ML estimates (not simulated directly)

| compound | space group | functional | electron effective mass m* [m₀] |
|---|---|---|---|
| Ag6Cu2UCs4Te4Se4 | P212121, No. 19 | ML-r2SCAN+rVV10 | 4 |
| AlScAg2Te4 | I-4, No. 82 | ML-r2SCAN+rVV10 | 1.2 |
| C15H10Br4O2 | P-1, No. 2 | ML-r2SCAN+rVV10 | 6 |
| PtK2H5 | Pnnm, No. 58 | ML-r²SCAN | 0.9 |